| formula | symmetry | method | interband ε2 (0.75 eV) |
|---|---|---|---|
| YZrSi6Ir6 | P4/nbm | ML-r2SCAN | 23.7 |
| Y5Ir6In | Immm | ML-r2SCAN | 82 |
| La4GeAs2S | P2/m | ML-r²SCAN+rVV10 | 16.5 |
| Rb2Zn3SnAs4 | C2/m | ML-r²SCAN+rVV10 | 1.31 |
| SrPt2Zn2 | I4/mmm | ML-r2SCAN | 38.1 |
| Sr2Fe3Sn3Pt | P4mm | ML-r2SCAN | 32.0 |
| Zr4NiRu3 | P4_2/mnm | ML-r²SCAN+rVV10 | 47.4 |
| CsNa4AgIr2N2 | R-3m | ML-r2SCAN | 13.0 |
| MgRh3In2 | P-3m1 | ML-r2SCAN | 23.3 |
| HfZrNiGa | F-43m | ML-r2SCAN | 48.9 |
| Ba4Au | Cmce | ML-r²SCAN+rVV10 | 36.1 |
| LaYTi | P2_1/m | ML-r2SCAN | 56 |
| Hf8Zr4Ti3Mn6Cu3 | Cmcm | ML-r2SCAN | 54 |
| Cu5Sn3 | I4/mmm | ML-r2SCAN | 59 |
| TiSc2 | Imma | ML-r2SCAN | 37.1 |
| BiY6S4 | Cmcm | ML-r2SCAN | 46.2 |
| FeAg5Ga6 | C2/m | ML-r2SCAN | 74 |
| TiPtIn | P6_3/mmc | ML-r2SCAN | 42.1 |
| La2Al3V3Co3Si6 | P1 | ML-r2SCAN | 27.9 |
| BaPd4Tl2 | I4/mcm | ML-r2SCAN | 35.4 |
| Hf6TaInIr | P1 | ML-r2SCAN | 53 |
| Ta3NiRuRh | Cmmm | ML-r2SCAN | 57 |
| HfZr7Al4N2 | I4/mmm | ML-r2SCAN | 42.7 |
| AgPdTe2 | P-1 | ML-r2SCAN | 53 |